Within ML-DFT (r2SCAN), NbTa3C2 in P-3m1 is found to have a total magnetic moment per atom of 0.00 μ_B/atom.

Within ML-DFT (r2SCAN), Pd₅Pt₆Ag in Immm is found to have a total magnetic moment per atom of 0.19 μ_B/atom.

Within ML-DFT (r2SCAN), HoBC2 in Cc (remark: 4f moments left out) is found to have a total magnetic moment per atom of 0.00 μ_B/atom.

Co₄Pd₅ in I4/mmm was studied in ML-DFT (r2SCAN), where its total magnetic moment per atom equals 1.09 μ_B/atom.